RbY(SeO3)Br2 [P-1]; ML-r2SCAN (remark: without LO-TO splitting); highest phonon wavenumber at q = 0 (without LO–TO splitting) 851 cm^-1
zinc molybdenum oxide [C2/m]; ML-r²SCAN+U; effective mass of holes 4.2 m0
Ta₄WFe [P-3m1]; ML-r2SCAN; free-carrier plasma frequency 4.25 eV
TiNbCo [Cmcm]; ML-r2SCAN; predicted VBM–CBM gap 0.00 eV